Machine-learning estimates, not calculations

baddeleyite (ZrO2), nearest-neighbor C_Zr–Se_O pair by ML-estimated DFT-HSE06 => binding energy (positive if they attract) (C_Zr(0) + Se_O(+4) → C_Zr–Se_O(+4)) 2.99 eV
zincblende BAs, Si_i migration, charge state -2 by ML-DFT-r2SCAN => migration barrier 1.53 eV
hexagonal La2O3 in P-3m1, nearest-neighbor Na_La–S_O pair by ML-DFT-HSE06 (remark: shallow levels aren't counted) => transition level below conduction band (+6/+4) 4.46 eV
bromellite (BeO), nearest-neighbor As_O–As_O pair by surrogate DFT-HSE06 => binding energy (positive if they attract) (As_O(+1) + As_O(+1) → As_O–As_O(+2)) 2.15 eV
cassiterite (SnO2), nearest-neighbor W_Sn–Vac_O pair by ML-estimated DFT-HSE06 (remark: shallow levels aren't counted) => transition level below conduction band (+3/+2) 1.33 eV
sphalerite ZnTe, nearest-neighbor Si_Te–Vac_Zn pair by ML-estimated DFT-HSE06 => binding energy (positive if they attract) (between neutral defects) 0.88 eV
cuprite Cu2O, Al_i migration, charge state +1 by surrogate DFT-HSE06 => migration barrier 0.7 eV
diamond cubic Si in Fd-3m, Zn on Si's site next to interstitial N by ML-estimated DFT-HSE06 (remark: shallow levels aren't counted) => transition level above valence band (0/-1) 0.48 eV